Approximate values: calculated results with some random noise added.

The pair binding energy (isolated defects minus complex) for neutral pair from neutral constituents obtained with approximate HSE06 hybrid DFT for N on O's site next to N on O's site in α-quartz GeO2 (P3121) is about 0.98 eV.
Approximate r2SCAN meta-GGA | Si migration by the vacancy mechanism in Au (Fm-3m, fcc, on Au's site, paired with a vacancy of Au) | E_f^vac | 1.13 eV
The table lists the approximate r2SCAN meta-GGA impurity energy in bulk germanium relative to bulk silicon for Ga substituting for Ge or Si at the Ge/Si(001) heterointerface (2D concentration of 1.69×10¹⁴ atoms per cm²) as about -0.7 eV.
If you need the transition level (4+/2+) above Ev for C on O's site next to a vacancy of O in alpha-Al2O3 (R-3c) (remark: C_O–v_O(+4) may not be converged), approximate HSE06 hybrid DFT gives about 2.3 eV.
For a system consisting of O dissolved in Au at 550 K, the approximate r2SCAN meta-GGA minimum segregation energy is -0.82 eV.
The table lists the approximate r2SCAN meta-GGA interfacial segregation energy relative to bulk Si0.5Ge0.5 for the Cl interstitial at the interface between Si0.5Ge0.5 and the Si(001) substrate (2D concentration of 1.69×10¹⁴ atoms per cm²) (remark: the alloy is an ordered stand-in) as 0.0 eV.
Property: pair binding energy (isolated defects minus complex) for (La_Zr–Mg_Zr)^× formed from La_Zr^× + Mg_Zr^×; system: a complex of a La atom occupying a Zr lattice site and a Mg atom occupying a Zr lattice site (La_Zr–Mg_Zr) in monoclinic zirconium oxide (remark: the host may rearrange around La_Zr–Mg_Zr(0)); approximate HSE06 hybrid DFT value: about 0.99 eV.
As for C substituting for Ge or Si at the Ge/Si(110) heterointerface (2D concentration of 1.59×10¹⁴ atoms per cm²), the substitutional impurity energy in the fifth atomic plane of silicon, referenced to the principal interfacial site with approximate r2SCAN meta-GGA comes out at about 0.08 eV.
We report the approximate r2SCAN meta-GGA upper-bound estimate of the (2 0 -1) in-plane migration energy barrier for Ca migration by the interstitial mechanism in Ga2O3 (C2/m, β-phase, charge +2) as 1.7 eV.
In this work, the metastable double acceptor level (1−/2−) above Ev for a complex of a Ga atom occupying a Si lattice site and the H interstitial (Ga_Si–H_i) in α-quartz silicon(IV) oxide at the approximate HSE06 hybrid DFT level is about 5.93 eV.
For a Σ9(221) coincidence-site-lattice boundary in copper hosting carbon in interstitial cavity no. 3, the segregation energy normalised per defect at the approximate HSE06 (VASP, on a learned potential's structure, coarse mesh) level of theory is 0.0 eV.
[approximate r2SCAN meta-GGA] The interfacial segregation energy relative to bulk In0.5Ga0.5P for Cu_i at the In0.5Al0.5P/In0.5Ga0.5P(001) heterointerface (2D concentration of 1.55×10¹⁴ atoms per cm²) is -0.08 eV.
For a system consisting of cubic MgAu (110) on cubic Y2O3 (110) (remark: this method failed a lab check: a barrier's change between two metals on one substrate), the approximate r2SCAN+rVV10 with HSE06 band edges hole injection barrier is about 3.87 eV.
